- zinc diphosphide in P4₃2₁2, tetragonal, point defect S_P: ML-r²SCAN with HSE06 band edges (remark: further charges may be stable) ε(+1/0) − E_v 1.53 eV
- PtIn₂ deposited on Si(110), with Al segregated at the interface: ML-r²SCAN with HSE06 band edges (remark: this method failed a lab check) Schottky barrier height for electrons 0.69 eV
- crystalline TiN deposited on amorphous HfSiO₄: ML-r2SCAN meta-GGA (remark: a learned potential made the glass; this method failed a lab check) Φ_m,eff 3.93 eV
- YMgInS₃ in P-1, triclinic, (010) surface, from the bulk band edges: ML-r²SCAN+rVV10 IP 4.92 eV
- PtGa₂ deposited on Si(001), with Ti segregated at the interface: ML-r2SCAN meta-GGA areal energy density of the interface 0.56 J/m²
- Pb₃Ni deposited on amorphous HfSiO₄: ML-r2SCAN meta-GGA (remark: a learned potential made the glass) unrelaxed W_ad 0.15 J/m²
- Tl₂YNpCl₈ in Pc, monoclinic: ML-r²SCAN+rVV10 electron effective mass m* 23.5 m_e
- CaZr₄Ga₄Ir₂Pd₆ in P-62m, hexagonal: ML-DFT (PBEsol) electrical resistivity at 300 K 71 uOhm cm